# Values estimated by a neural network (not simulated directly)

[ML-HSE06] MgNbRuAl (space group F-43m): estimated band gap = 0.74 eV